Learned estimates of DFT results for real and hypothetical materials

formula & symmetry & functional & resistivity at 300 K [μΩ cm] \\
\hline
Ti4Mn3Pd5Pt6Rh3 & P-4 & ML-r2SCAN & 36 \\
Mg2Ge & C222 & ML-PBEsol & 47 \\
orthorhombic Y$_3$Ge$_5$ & - & ML-r2SCAN & 128 \\
Zr3Ge2Sb4Br2O & Cmmm & ML-r2SCAN & 39 \\
Lu2BN2 & I4/mmm & ML-r2SCAN & 22 \\
monoclinic CaTi$_{11}$Cd$_4$N$_{11}$ & C2/m, no. 12 & ML-r2SCAN & 44 \\
Ti2Cr2SiTe7 & I41/amd & ML-PBEsol + spin-orbit coupling & 121 \\
rhombohedral Ta$_8$PtRhC$_7$ & R$\bar{3}$m, no. 166 & ML-PBEsol & 55 \\
monoclinic CsScInAgPd & C2/m, no. 12 & ML-r2SCAN & 56 \\
tetragonal ScTi$_{10}$Ga$_{10}$Rh & P4/mmm, no. 123 & ML-r2SCAN & 40 \\
Pd5GaP & P4/mmm & ML-r2SCAN & 15 \\
hexagonal NiCoP$_2$ & P6$_3$/mmc, no. 194 & ML-PBEsol + spin-orbit coupling & 20 \\
orthorhombic Zr$_8$SiGe$_7$Au$_8$ & Imm2, no. 44 & ML-PBEsol + spin-orbit coupling & 79 \\
tetragonal NdAuP$_2$ & P4/nmm, no. 129 & ML-PBEsol & 26 \\
ZrNiAl & P-62m & ML-PBEsol + spin-orbit coupling & 60 \\
orthorhombic YPd$_3$Ag$_2$ & Cmmm, no. 65 & ML-r2SCAN & 8 \\
tetragonal Mn$_2$HfTaOs$_4$ & P4/mmm, no. 123 & ML-r2SCAN & 19 \\
trigonal Hf$_6$Ge$_5$ & P3$_1$12, no. 151 & ML-PBEsol & 96 \\
monoclinic Ti$_3$GeC$_2$ & Cm, no. 8 & ML-r2SCAN & 21 \\
Mg3Pd2Cu & P4/mmm & ML-r2SCAN & 5 \\
tetragonal Ba$_9$Mg$_3$Zn$_4$Ga$_3$Sn & P4mm, no. 99 & ML-PBEsol + spin-orbit coupling & 109 \\
Be3NbCr3B & P-6m2 & ML-r2SCAN & 58 \\
OPt5 & P6/mmm & ML-r2SCAN & 23 \\
hexagonal Mg$_3$In$_2$B$_2$ & P$\bar{6}$m2, no. 187 & ML-PBEsol + spin-orbit coupling & 12 \\